Estimates, from a fitted model

Columns: ML-estimated E_g [eV]; ML-estimated volume per atom [Å³]; ML-estimated polycrystalline bulk modulus [GPa]
BaYAgTe2Se, 1.58 30 41.9
Cd0.1Zn0.902Te0.97Sb0.028, 2.07 29 48.4
Se2Br0.603O0.067, 1.85 30 12.1
Sc2SiO4(OH)2, 6.37 10.4 114
Sm2ReNiO6, 1.23 11.9 172
Zn0.9Be0.1Te, 2.48 27 53
K2Zn6Sn2Se8S3, 2.16 26 28.4
K2CdSi2S6, 3.33 25 23.8
RbCeTe4, 0.97 37 26.6
Gd2Te2.1Se0.9 (P-4m2), 0.90 30 52
In5KTe8 (I-42m, tetragonal), 1.23 36 20.2
Mg1.1Sr0.9ZnMoSe6, 1.59 25 33.3
CsSi5BO12, 7.75 13.7 79
Ca2.99Ba0.01Cu3As4O16 (P2_1/c, monoclinic), 2.82 12.9 74
YMoN3, 1.75 13.8 95
BaNaAsO4, 5.25 15.1 60
Eu0.85Sr0.15Cu2SiS4, 2.44 19.9 68
Cr0.96Sn0.04Cl2, 2.95 23 23.3
La2Bi2Se3O2, 0.62 24 59
Sr2Zn7As4P2, 0.96 21 61
Li0.8Zn0.2Ge1.95Ga0.05N3, 3.62 11.4 143
Zr0.1Mn1.9MoP12, 0.21 14.6 141
Ba1.812H2.0944O0.5236Br, 3.76 22 32.0
Br1.5N0.5O5, 4.03 15.0 19.7